Rough figures, taken from calculations and perturbed at random

1. Hf0.5Zr0.5O2 in hafnia's polar orthorhombic form, with Hf and Zr in alternate (001) planes, Zr monovacancy in the first coordination shell of the H_i defect: approximate HSE06 (remark: the host may rearrange around v_Zr–H_i(+2); a lower state of v_Zr–H_i(+2) may be missing; v_Zr(0) can rearrange into a lower defect; the host may rearrange around v_Zr(0); v_Zr can rearrange into a lower defect) complex binding energy, v_Zr(0) + H_i(+1) + h⁺ → v_Zr–H_i(+2) 1.74 eV
2. 4H-SiC (P63mc), one C atom in an interstitial position and a single Al atom replacing Si on neighbouring sites: approximate HSE06 energy released by the reaction Al_Si(0) + C_i(+2) + h⁺ → Al_Si–C_i(+3) 1.12 eV
3. monoclinic ZrO2, C_O-Mg_Zr pair: approximate HSE06 binding energy for C_O(-2) + Mg_Zr(-2) → C_O–Mg_Zr(-4) -1.08 eV
4. wurtzite AlN (P63mc), substitutional Hf on the Al site and Mg substituting for Al side by side: approximate HSE06 binding energy associated with Hf_Al(+1) + Mg_Al(0) → Hf_Al–Mg_Al(+1) 0.25 eV
5. quartz-type GeO2, N_O-V_O pair: approximate HSE06 (remark: N_O–v_O(-1) has rearranged away from the named sites) stabilization energy of the pair in N_O(-1) + v_O(0) → N_O–v_O(-1) 0.28 eV
6. polar orthorhombic HfO2, nearest-neighbor pair of a La atom occupying a Hf site and C substituting for O: approximate HSE06 (remark: the host may rearrange around C_O–La_Hf(+5); C_O–La_Hf(+5) may not be converged; the host may rearrange around C_O(+6); C_O(+6) may not be converged) complex binding energy, C_O(+6) + La_Hf(-1) → C_O–La_Hf(+5) 1.64 eV
7. wurtzite GaN (P63mc), complex of Cd substituting for Ga and Sc replacing a Ga atom: approximate HSE06 binding energy of the -1 complex 0.13 eV
8. zinc-blende InP, Be in place of one In atom paired with C on the P site: approximate HSE06 association energy for Be_In(-1) + C_P(-1) → Be_In–C_P(-2) -0.54 eV
9. α-quartz SiO2, nearest-neighbour pair of N occupying one O site and a single As atom replacing Si: approximate HSE06 fixed-charge binding energy (q = +1) 1.2 eV
10. germanium, substitutional Ga on the Ge site in the first coordination shell of an extra H atom between lattice sites: approximate HSE06 binding energy of the neutral pair 1.51 eV
11. rhombohedral LaAlO3, nearest-neighbor pair of interstitial H and Si in place of one Al atom: approximate HSE06 binding energy for Si_Al(+1) + H_i(-1) → Si_Al–H_i(0) 0.12 eV
12. cubic Sc2O3 (Ia-3), Al on Sc's site next to Zr on Sc's site: approximate HSE06 binding energy (positive if they attract) (Al_Sc(0) + Zr_Sc(0) → Al_Sc–Zr_Sc(0)) 0.32 eV
13. SiGe, ordered as zinc blende (the real alloy is random), 1NN complex of the Si monovacancy with a single Si vacancy: approximate HSE06 (remark: v_Si–v_Si(+1) can rearrange into a lower defect; v_Si–v_Si can rearrange into a lower defect) binding energy (positive if they attract) (v_Si(0) + v_Si(+1) → v_Si–v_Si(+1)) 0.42 eV
14. beta-Ga2O3 (C2/m), zinc in place of one gallium atom beside substitutional titanium on the gallium sublattice: approximate HSE06 charge-neutral pair binding energy 3.03 eV
15. InGaZnO4 (P2/m), Hf on In's site next to a vacancy of Zn, an ordered alloy: approximate HSE06 complex binding energy, Hf_In(+1) + v_Zn(-2) → Hf_In–v_Zn(-1) 0.7 eV
16. hexagonal La2O3 (P-3m1), Y_La-Zr_La pair: approximate HSE06 stabilization energy of the pair in Y_La(0) + Zr_La(-1) → Y_La–Zr_La(-1) 0.27 eV